C4H14Br2N2O [C2/c] by ML-r2SCAN+rVV10 => hole effective mass 7 m_e
FrLiScF5 [C2/c] by ML-DFT (r2SCAN) => hole effective mass 13 m_e
CaAlTiN3 [P21] by ML-DFT (r2SCAN) => hole effective mass 1.6 m_e
Bi4As2S3 [P-3m1] by ML-r2SCAN+rVV10 => hole effective mass 0.4 m_e
Sr2OF2 [P-3m1] by ML-DFT (r2SCAN) => hole effective mass 8 m_e
BiGeF5 [P1] by ML-DFT (r2SCAN) => hole effective mass 3 m_e
Al(NO2)(NO3)4 [P2_1/c] by ML-r2SCAN+rVV10 => hole effective mass 15 m_e
C16H16O6 [P-1] by an ML model of a calculation of effective masses (r2SCAN on HSE06's structure, without spin-orbit coupling) => mean hole effective mass mh* 6 m_e
Mg3Ni6Hg3Te8S4 [I-42m] by ML-r2SCAN+rVV10 => hole effective mass 1.0 m_e
Sr2TeS [P4/mmm] by ML-r2SCAN+rVV10 => hole effective mass 0.7 m_e
Tc4Mo6W5Se10S20 [P3m1] by ML-r2SCAN+rVV10 => hole effective mass 1.1 m_e
Nb2RuPtIn2 [I-42d] by ML-DFT (r2SCAN) => hole effective mass 1.0 m_e
YMn2PaO8 [C2] by ML-r2SCAN+U => hole effective mass 3.1 m_e
CdGaSbSe [R3m] by ML-r2SCAN+rVV10 => hole effective mass 0.31 m_e
Sr6Co6Br7Cl3F14 [P-1] by ML-r2SCAN+U => hole effective mass 10 m_e
Ra2TbO3F [P4/nmm] by ML-DFT (r2SCAN) => hole effective mass 1.8 m_e